Estimates, from a fitted model

For each compound: ML-estimated electrical resistivity [μΩ cm]; ML-estimated energy of formation [eV/atom]
Co₃Ag₄: 17.5, 0.21
hexagonal Cr₃Ta₇S₈ (P6/mmm): 231, -0.93
Sn₀.₀₉₅₁Pb₀.₈₅₅₉Au₂: 41.8, -0.03
Ho2Al3Mo4C3: 53, -0.46
Os₄EuP₁₂: 695, -0.63
ZrSi₂Rh: 117, -0.95
MnHo₆S₂: 165, -0.99
Yb2Bi: 115, -0.85
tetragonal Rh₉SmSi₄ (I4/mcm): 109, -0.83
Na1.8Mo6O1.8Se4.2: 126, -0.89
NaCu2Se2: 132, -0.55
tetragonal Ru₂LuGe₂ (I4/mmm): 52, -0.63
PdB: 25.3, -0.20
SnPd₂Sr: 24.6, -0.73
SbCo₂Si: 62, -0.28
Be₃NiYb: 32.5, -0.26
Hf5Sn4Rh2: 119, -0.70
FeAsIr: 360, -0.24
Te4Ni3: 44.9, -0.25
monoclinic Pd₃Mn₁₀La₄ (P2₁/c): 190, -0.29
MgTa3Te6: 361, -0.57
TeSn₆: 42.6, -0.11
Sc₂PrSi₂: 84, -0.86
Nb0.28Pt0.72: 34.6, -0.62